A fitted model's guesses for real and hypothetical materials:

We ran ML-r²SCAN+rVV10 on P42/mnm MgF2(100) on Cmc21 WP2(010) (remark: this method failed a lab check) and found that its W_sep is 0.3 J/m^2.

When Al/Pd site exchange in AlPd2 (space group Pnma, orthorhombic) (charge: 0) is calculated with ML-r2SCAN, the site-exchange energy for two neighboring atoms is 1.6 eV.

When a neutral nitrogen-site vacancy in Mg3Sc2Ti4N3 (space group R3m, rhombohedral) (N-rich regime) is calculated with ML-r2SCAN, the defect formation enthalpy ΔHf is 4.5 eV.

We ran ML-r²SCAN+rVV10 on a (01-18)-oriented surface of Cd3TeS2 (space group P3m1, trigonal) and found that its specific surface energy is 0.4 J/m^2.